Bi$_{0.5}$La$_{0.5}$InO$_3$/SrZrO$_3$ interface, strained to Ba$_{0.5}$Sr$_{0.5}$HfO$_3$ (001); an ML model of a dielectric-dependent hybrid with spin–orbit coupling (remark: this method failed a lab check); VBM of La$_{0.5}$Bi$_{0.5}$InO$_3$ relative to SrZrO$_3$ 1.07 eV
Ag$_2$GeO$_2$F$_2$ in C2/m, no. 12, migration of the oxygen vacancy, ion charge: 2, path: the easiest; ML-HSE06 on a learned potential's paths; activation energy for migration 0.55 eV
NH$_7$ZnAs$_2$O$_8$ in P2$_1$/c, no. 14; ML-r²SCAN+rVV10; bulk modulus B$_0$ 40.2 GPa
Ga$_{0.3125}$In$_{0.6875}$As/GaAs interface, strained to GaAs (001); ML-HSE06 with spin–orbit coupling (remark: this method failed a lab check); VBM of In$_{0.6875}$Ga$_{0.3125}$As relative to GaAs 0.26 eV